Estimated by a model fitted to DFT

{"formula": "YF3", "case": "Co_i(+1), orthorhombic", "xc": "estimated r2SCAN", "kinetic barrier to long-range diffusion [eV]": 1.29}
{"formula": "4H-SiC", "sg": "P63mc", "case": "complex of the Ga_C substitutional defect and the Cl_i defect at nearest-neighbour separation", "xc": "ML-estimated HSE06", "remark": "shallow levels aren't counted", "energy of the +2/+1 transition below the conduction band bottom [eV]": 2.76}
{"formula": "C", "case": "0 state of Ga_C bound to a nearest-neighbour C vacancy, diamond-cubic", "xc": "surrogate r2SCAN", "migration barrier [eV]": 8.95}
{"formula": "silicon", "case": "nearest-neighbor pair of a Co interstitial and a Se_Si substitution", "xc": "estimated HSE06", "complex binding energy for total charge +1 [eV]": 0.56}
{"formula": "α-quartz SiO2", "case": "strontium replacing a silicon atom next to interstitial hydrogen", "xc": "estimated HSE06", "binding energy associated with Sr_Si(+1) + H_i(+1) → Sr_Si–H_i(+2) [eV]": 1.16}
{"formula": "tetragonal ZrO2", "case": "S_O–V_O pair carrying total charge 0", "xc": "ML-predicted r2SCAN", "migration barrier [eV]": 2.53}
{"formula": "orthorhombic Si2N2O", "case": "complex of O on the N site and a Na atom at an interstitial site", "xc": "ML-predicted HSE06", "remark": "shallow levels aren't counted", "transition level for 0/-2 relative to the VBM [eV]": 5.27}
{"formula": "rutile GeO2", "case": "interstitially diffusing Be in the +2 charge state", "xc": "ML-estimated r2SCAN", "energy barrier for diffusion (excluding formation) [eV]": 0.64}
{"formula": "θ-Al2O3", "case": "Te_int with charge 0", "xc": "ML-estimated HSE06", "kinetic barrier to long-range diffusion [eV]": 0.45}
{"formula": "zinc-blende InP", "case": "Ga_P-Se_P complex", "xc": "estimated HSE06", "reaction energy gain for Ga_P(-1) + Se_P(+1) → Ga_P–Se_P(0) [eV]": 0.34}
{"formula": "zinc-blende SiGe", "sg": "F-43m", "case": "phosphorus at a germanium site beside boron at a germanium site, an ordered alloy", "xc": "surrogate HSE06", "charge-neutral pair binding energy [eV]": 1.3}
{"formula": "zinc-blende AlAs", "case": "nearest-neighbour pair of the Cl interstitial and Te at a site normally held by As", "xc": "ML-HSE06", "binding energy for Te_As(+1) + Cl_i(-1) → Te_As–Cl_i(0) [eV]": 0.6}
{"formula": "2H-MoS2", "case": "complex of the Mo vacancy and Fe substituting for Mo at nearest-neighbour separation", "xc": "ML-predicted HSE06", "equilibrium binding energy at the conduction band's bottom [eV]": 0.09}
{"formula": "wurtzite BeO", "case": "Y_Be substitutional defect and a single P atom replacing O on neighbouring sites", "xc": "estimated HSE06", "binding energy (positive if they attract) (P_O(+3) + Y_Be(+1) → P_O–Y_Be(+4)) [eV]": -0.33}
{"formula": "rutile TiO2", "sg": "P42/mnm", "case": "complex of Se on the O site and a vacant O site", "xc": "estimated HSE06", "binding energy (positive if they attract) (Se_O(0) + v_O(0) → Se_O–v_O(0)) [eV]": 0.22}
{"formula": "bixbyite In2O3", "case": "interstitial Cu beside Mg substituting for In", "xc": "ML-estimated HSE06", "binding energy of the complex formed via Mg_In(-1) + Cu_i(+1) → Mg_In–Cu_i(0) [eV]": 0.83}
{"formula": "cubic Sc2O3", "sg": "Ia-3", "case": "Mg on the Sc sublattice adjacent to a single Li atom replacing Sc", "xc": "ML-HSE06", "binding energy (positive if they attract) (Li_Sc(+1) + Mg_Sc(0) → Li_Sc–Mg_Sc(+1)) [eV]": 0.89}
{"formula": "wurtzite GaN", "case": "nearest-neighbor pair of Sb substituting for Ga and a Re atom occupying a Ga site", "xc": "ML-HSE06", "binding energy (positive if they attract) (Re_Ga(+2) + Sb_Ga(+2) → Re_Ga–Sb_Ga(+4)) [eV]": -1.63}
{"formula": "wurtzite AlN", "sg": "P63mc", "case": "first-neighbour pair formed by a single As atom replacing N and an empty N lattice site", "xc": "estimated HSE06", "binding energy (positive if they attract) (between neutral defects) [eV]": 0.94}
{"formula": "o-HfO2", "sg": "Pca21", "case": "lutetium atom occupying a hafnium site next to an oxygen vacancy", "xc": "ML-predicted HSE06", "complex binding energy for total charge -3 [eV]": -0.13}
{"formula": "Cu2O", "sg": "Pn-3m", "case": "nearest-neighbor pair of a F interstitial and P on the O site", "xc": "surrogate HSE06", "fixed-charge binding energy for P_O(-1) + F_i(-1) → P_O–F_i(-2) [eV]": -0.31}
{"formula": "rhombohedral LaAlO3", "case": "Se on the O site next to a Cu_i interstitial", "xc": "ML-estimated HSE06", "remark": "shallow levels aren't counted", "energy of the +7/+5 transition above the valence band top [eV]": 0.11}
{"formula": "Ga2O3", "sg": "C2/m", "case": "P_O–V_O complex with charge +1, β-phase", "xc": "ML-predicted HSE06", "long-range migration barrier [eV]": 2.46}
{"formula": "InGaZnO4", "sg": "P2/m", "case": "Sr substituting for In in the first coordination shell of Li occupying one Zn site, an ordered alloy", "xc": "ML-predicted HSE06", "binding energy (positive if they attract) (Li_Zn(0) + Sr_In(-1) → Li_Zn–Sr_In(-1)) [eV]": 0.21}
{"formula": "bixbyite Y2O3", "case": "Fe atom at an interstitial site paired with a Fe interstitial", "xc": "surrogate HSE06", "remark": "shallow levels aren't counted", "+1/0 level, VBM-referenced [eV]": 3.81}
{"formula": "wurtzite ZnO", "case": "P substituting for O next to Si in place of one Zn atom", "xc": "ML-predicted HSE06", "remark": "shallow levels aren't counted", "+2/+1 thermodynamic level below the CBM [eV]": 2.2}
{"formula": "HfZrO4", "sg": "Pc", "case": "Al_Zr-Be_i complex, an ordered alloy", "xc": "surrogate HSE06", "binding energy of the complex formed via Al_Zr(-1) + Be_i(0) → Al_Zr–Be_i(-1) [eV]": 0.55}
{"formula": "SnO2", "case": "H interstitial, q = -1, rutile", "xc": "surrogate r2SCAN", "migration barrier [eV]": 0.58}
{"formula": "zincblende BAs", "case": "pair made of a vanadium interstitial and an As vacancy", "xc": "ML-HSE06", "remark": "shallow levels aren't counted", "(0/-1) CTL below the CBM [eV]": 0.41}
{"formula": "cubic BN", "case": "Hf_B-Si_N pair", "xc": "surrogate HSE06", "remark": "shallow levels aren't counted", "transition level below conduction band (+3/+2) [eV]": 5.3}
{"formula": "WS2", "sg": "P63/mmc", "case": "Cr interstitial with charge +2, bulk 2H", "xc": "surrogate HSE06", "rate-limiting migration barrier [eV]": 1.08}
{"formula": "rock-salt MgO", "case": "nearest-neighbour configuration of C occupying one O site and Sc at a site normally held by Mg", "xc": "surrogate HSE06", "remark": "shallow levels aren't counted", "thermodynamic +2/+1 level above the valence band [eV]": 1.77}